Sr5Ga4Te4Se7 is known to have a room-temperature ML-estimated volume per atom of 30 Å³.
BaCrHfAs2 is known to have a room-temperature ML-estimated Debye temperature of 329 K.
CGe is known to have a room-temperature ML-estimated room-temperature thermal conductivity of 520 W/(m K).
Sr0.77Pt0.23Se is known to have a room-temperature ML-estimated room-temperature thermal conductivity of 0.9 W/(m K).
LaMg0.3Cr0.7O3 is known to have a room-temperature ML-estimated linear thermal expansion coefficient of -2.2 10⁻⁶/K.
K2ZrTeO6 is known to have a room-temperature ML-estimated room-temperature thermal conductivity of 12 W/(m K).
In2CuSe4 is known to have a room-temperature ML-estimated melting point of 939 K.
K2TiBr6 is known to have a room-temperature ML-estimated enthalpy of formation of -1.7 eV atom⁻¹.
PO2 is known to have a room-temperature ML-estimated melting point of 658 K.
Na2Ta1.12Ce0.88TiSiC2O12 is known to have a room-temperature ML-estimated bandgap of 2.74 electron-volts.
Fe9S8 is known to have a room-temperature ML-estimated electrical resistivity of 100 μΩ cm.
Y9Ga5FeCu3Se25 is known to have a room-temperature ML-estimated bandgap of 1.56 electron-volts.